Ca3Nb2O8 (space group C2/m) by ML-HSE => predicted band-gap energy 5.79 eV
Na4BeCd2Hg2Te5 (space group Fm-3m), Fe incorporated on the Na sublattice by ML-r²SCAN with HSE06 band edges (remark: further charges may be stable) => trap level Et − Ev (+/0) 0.82 eV
Hf16Ni8Se5O35 (space group C2/c) by ML-r²SCAN+U and HSE06 => static dielectric constant κ 16.2
Br in Pt at 400 K by ML-r²SCAN => ΔG_seg (bulk → GB) -1.08 eV